Surrogate-model predictions

When the Sr_Ga-V_O pair in beta-Ga2O3 (C2/m) is calculated with ML-HSE06, the binding energy, neutral complex from neutral partners is 2.63 eV. When a F_O substitution next to interstitial Cu in monoclinic HfO2 (P21/c) is calculated with surrogate HSE06 (remark: shallow levels aren't counted), the ε(0/-2) − E_V is 5.37 eV. We ran ML-predicted HSE06 on the Y_In substitutional defect adjacent to one Sr atom in place of a host In atom in crystalline InGaZnO4, with Ga and Zn ordered in rows (remark: shallow levels aren't counted) and found that its E_C − ε(+1/0) is 2.75 eV. When a complex of B substituting for Ge and a F_i interstitial in germanium is calculated with ML-estimated HSE06 (remark: shallow levels aren't counted), the E(0/-2) − E_VBM is 0.58 eV.